Values estimated by a neural network for known or invented materials (not calculations).

compound, theory, remark, result
"KTaₓNb₁₋ₓO₃ (x = 0.5)–BaSnO₃ heterointerface, coherently strained to (001)-oriented SrHf₀.₂₅Ti₀.₇₅O₃", an ML model of a dielectric-dependent hybrid + spin-orbit coupling, this method failed a lab check, E_c(BaSnO₃) - E_c(KTa₀.₅Nb₀.₅O₃) -0.03 eV
SrZrO3/KTaO3 on SrHf0.75Ti0.25O3(001), an ML model of a dielectric-dependent hybrid + spin-orbit coupling, this method failed a lab check, E_c(KTaO₃) - E_c(SrZrO₃) -1.83 eV
La0.5Bi0.5Al0.75Sc0.25O3/SrGeO3 on SrTiO3(001), an ML model of a dielectric-dependent hybrid + spin-orbit coupling, this method failed a lab check, E_c(SrGeO₃) - E_c(La₀.₅Bi₀.₅Al₀.₇₅Sc₀.₂₅O₃) -2.31 eV
"β-AlGaO₃–β-AlInₓGa₁₋ₓO₃ (x = 0.5) heterointerface, coherently strained to (001)-oriented β-AlIn₀.₂₅Ga₀.₇₅O₃", an ML model of a dielectric-dependent hybrid + spin-orbit coupling, this method failed a lab check, E_c(β-AlIn₀.₅Ga₀.₅O₃) - E_c(β-AlGaO₃) -0.80 eV
"PbTiO₃–SrₓPb₁₋ₓSnO₃ (x = 0.5) heterointerface, coherently strained to (001)-oriented LaAl₀.₂₅Sc₀.₇₅O₃", an ML model of a dielectric-dependent hybrid + spin-orbit coupling, this method failed a lab check, E_c(Sr₀.₅Pb₀.₅SnO₃) - E_c(PbTiO₃) 0.43 eV
YGa0.75Sc0.25O3/LaAl0.75Ga0.25O3 on YGa0.75Sc0.25O3(001), an ML model of a dielectric-dependent hybrid + spin-orbit coupling, this method failed a lab check, E_c(LaAl₀.₇₅Ga₀.₂₅O₃) - E_c(YGa₀.₇₅Sc₀.₂₅O₃) -0.69 eV
"La₀.₅Y₀.₅Al₀.₅Ga₀.₅O₃–CaSnO₃ heterointerface, coherently strained to (001)-oriented Ca₀.₅Pb₀.₅Sn₀.₅Ti₀.₅O₃", an ML model of a dielectric-dependent hybrid + spin-orbit coupling, this method failed a lab check, E_c(CaSnO₃) - E_c(La₀.₅Y₀.₅Al₀.₅Ga₀.₅O₃) -2.41 eV
β-Al1.25In0.5Ga0.25O3/β-Al0.75In0.5Ga0.75O3 on β-Al0.75Ga1.25O3(001), an ML model of a dielectric-dependent hybrid + spin-orbit coupling, this method failed a lab check, E_c(β-Al₀.₇₅In₀.₅Ga₀.₇₅O₃) - E_c(β-Al₁.₂₅In₀.₅Ga₀.₂₅O₃) -0.41 eV
"β-Ga₂O₃–β-AlₓIn₁₋ₓGaO₃ (x = 0.5) heterointerface, coherently strained to (001)-oriented β-Al₀.₇₅Ga₁.₂₅O₃", an ML model of a dielectric-dependent hybrid + spin-orbit coupling, this method failed a lab check, E_c(β-Al₀.₅In₀.₅GaO₃) - E_c(β-Ga₂O₃) -0.11 eV
"LaAlO₃–Ba₀.₅Ca₀.₅Sn₀.₇₅Ti₀.₂₅O₃ heterointerface, coherently strained to (001)-oriented LaAlO₃", an ML model of a dielectric-dependent hybrid + spin-orbit coupling, this method failed a lab check, E_c(Ba₀.₅Ca₀.₅Sn₀.₇₅Ti₀.₂₅O₃) - E_c(LaAlO₃) -0.75 eV
"BaSnO₃–La₀.₅Bi₀.₅Al₀.₂₅Sc₀.₇₅O₃ heterointerface, coherently strained to (001)-oriented Ba₀.₅Pb₀.₅SnO₃", an ML model of a dielectric-dependent hybrid + spin-orbit coupling, this method failed a lab check, E_c(La₀.₅Bi₀.₅Al₀.₂₅Sc₀.₇₅O₃) - E_c(BaSnO₃) 1.88 eV
"β-(AlₓGa₁₋ₓ)₂O₃ (x = 0.375)–β-Al₁.₂₅In₀.₂₅Ga₀.₅O₃ heterointerface, coherently strained to (2̄01)-oriented β-In₀.₂₅Ga₁.₇₅O₃", an ML model of a dielectric-dependent hybrid + spin-orbit coupling, this method failed a lab check, E_c(β-Al₁.₂₅In₀.₂₅Ga₀.₅O₃) - E_c(β-Al₀.₇₅Ga₁.₂₅O₃) 0.23 eV
"PbHfₓTi₁₋ₓO₃ (x = 0.25)–AgTaO₃ heterointerface, coherently strained to (001)-oriented LaAlO₃", an ML model of a dielectric-dependent hybrid + spin-orbit coupling, this method failed a lab check, E_c(AgTaO₃) - E_c(PbHf₀.₂₅Ti₀.₇₅O₃) 0.32 eV
"KTaO₃–AgTaₓNb₁₋ₓO₃ (x = 0.5) heterointerface, coherently strained to (001)-oriented SrTiO₃", an ML model of a dielectric-dependent hybrid + spin-orbit coupling, this method failed a lab check, E_c(AgTa₀.₅Nb₀.₅O₃) - E_c(KTaO₃) -0.27 eV
"β-Al₀.₅In₀.₂₅Ga₁.₂₅O₃–β-Al₁.₂₅In₀.₅Ga₀.₂₅O₃ heterointerface, coherently strained to (001)-oriented β-Al₁.₅In₀.₅O₃", an ML model of a dielectric-dependent hybrid + spin-orbit coupling, this method failed a lab check, E_c(β-Al₁.₂₅In₀.₅Ga₀.₂₅O₃) - E_c(β-Al₀.₅In₀.₂₅Ga₁.₂₅O₃) 0.24 eV
"CaHfₓTi₁₋ₓO₃ (x = 0.5)–LaScO₃ heterointerface, coherently strained to (001)-oriented SrSnO₃", an ML model of a dielectric-dependent hybrid + spin-orbit coupling, this method failed a lab check, E_c(LaScO₃) - E_c(CaHf₀.₅Ti₀.₅O₃) 1.61 eV
"PbTiO₃–BaSnₓTi₁₋ₓO₃ (x = 0.25) heterointerface, coherently strained to (001)-oriented KTaO₃", an ML model of a dielectric-dependent hybrid + spin-orbit coupling, this method failed a lab check, E_c(BaSn₀.₂₅Ti₀.₇₅O₃) - E_c(PbTiO₃) 0.00 eV
"KₓAg₁₋ₓNbO₃ (x = 0.5)–SrₓPb₁₋ₓSnO₃ (x = 0.5) heterointerface, coherently strained to (001)-oriented KTaO₃", an ML model of a dielectric-dependent hybrid + spin-orbit coupling, this method failed a lab check, E_c(Sr₀.₅Pb₀.₅SnO₃) - E_c(K₀.₅Ag₀.₅NbO₃) 0.89 eV
"β-(AlₓGa₁₋ₓ)₂O₃ (x = 0.625)–β-(AlₓGa₁₋ₓ)₂O₃ (x = 0.375) heterointerface, coherently strained to (010)-oriented β-Al₁.₂₅In₀.₂₅Ga₀.₅O₃", an ML model of a dielectric-dependent hybrid + spin-orbit coupling, this method failed a lab check, E_c(β-Al₀.₇₅Ga₁.₂₅O₃) - E_c(β-Al₁.₂₅Ga₀.₇₅O₃) -0.54 eV
"SrSnO₃–LaGaₓSc₁₋ₓO₃ (x = 0.25) heterointerface, coherently strained to (001)-oriented NdScO₃", an ML model of a dielectric-dependent hybrid + spin-orbit coupling, this method failed a lab check, E_c(LaGa₀.₂₅Sc₀.₇₅O₃) - E_c(SrSnO₃) 2.65 eV
"PbSnO₃–BiScO₃ heterointerface, coherently strained to (001)-oriented LaScO₃", an ML model of a dielectric-dependent hybrid + spin-orbit coupling, this method failed a lab check, E_c(BiScO₃) - E_c(PbSnO₃) 0.61 eV
"NaNbO₃–LaAlₓLu₁₋ₓO₃ (x = 0.75) heterointerface, coherently strained to (001)-oriented PrScO₃", an ML model of a dielectric-dependent hybrid + spin-orbit coupling, this method failed a lab check, E_c(LaAl₀.₇₅Lu₀.₂₅O₃) - E_c(NaNbO₃) 2.93 eV
β-Ga2O3/β-Al0.25In0.5Ga1.25O3 on β-Al0.25Ga1.75O3(001), an ML model of a dielectric-dependent hybrid + spin-orbit coupling, this method failed a lab check, E_c(β-Al₀.₂₅In₀.₅Ga₁.₂₅O₃) - E_c(β-Ga₂O₃) -0.23 eV
BaHf0.75Ge0.25O3/CaZrO3 on PbHfO3(001), an ML model of a dielectric-dependent hybrid + spin-orbit coupling, this method failed a lab check, E_c(CaZrO₃) - E_c(BaHf₀.₇₅Ge₀.₂₅O₃) 0.08 eV
"PbZrO₃–LaLuO₃ heterointerface, coherently strained to (001)-oriented SrHf₀.₇₅Sn₀.₂₅O₃", an ML model of a dielectric-dependent hybrid + spin-orbit coupling, this method failed a lab check, E_c(LaLuO₃) - E_c(PbZrO₃) 2.94 eV
"BiGaO₃–LaₓBi₁₋ₓScO₃ (x = 0.5) heterointerface, coherently strained to (001)-oriented PbZr₀.₂₅Sn₀.₇₅O₃", an ML model of a dielectric-dependent hybrid + spin-orbit coupling, this method failed a lab check, E_c(La₀.₅Bi₀.₅ScO₃) - E_c(BiGaO₃) 0.75 eV
"SrSnₓTi₁₋ₓO₃ (x = 0.25)–BiGaO₃ heterointerface, coherently strained to (001)-oriented LaInO₃", an ML model of a dielectric-dependent hybrid + spin-orbit coupling, this method failed a lab check, E_c(BiGaO₃) - E_c(SrSn₀.₂₅Ti₀.₇₅O₃) 0.01 eV
La0.5Y0.5Al0.25In0.75O3/KTaO3 on BaTiO3(001), an ML model of a dielectric-dependent hybrid + spin-orbit coupling, this method failed a lab check, E_c(KTaO₃) - E_c(La₀.₅Y₀.₅Al₀.₂₅In₀.₇₅O₃) -1.65 eV
La0.5Bi0.5LuO3/BiScO3 on PbHfO3(001), an ML model of a dielectric-dependent hybrid + spin-orbit coupling, this method failed a lab check, E_c(BiScO₃) - E_c(La₀.₅Bi₀.₅LuO₃) -0.66 eV
PbZr0.5Hf0.5O3/PbHf0.5Ge0.5O3 on K0.5Ag0.5TaO3(001), an ML model of a dielectric-dependent hybrid + spin-orbit coupling, this method failed a lab check, E_c(PbHf₀.₅Ge₀.₅O₃) - E_c(PbZr₀.₅Hf₀.₅O₃) 0.00 eV
Ca0.5Pb0.5TiO3/YLuO3 on LSAT(001), an ML model of a dielectric-dependent hybrid + spin-orbit coupling, this method failed a lab check, E_c(YLuO₃) - E_c(Ca₀.₅Pb₀.₅TiO₃) 3.32 eV
"Ba₀.₅Pb₀.₅Hf₀.₅Sn₀.₅O₃–KTaO₃ heterointerface, coherently strained to (001)-oriented SrTiO₃", an ML model of a dielectric-dependent hybrid + spin-orbit coupling, this method failed a lab check, E_c(KTaO₃) - E_c(Ba₀.₅Pb₀.₅Hf₀.₅Sn₀.₅O₃) -1.09 eV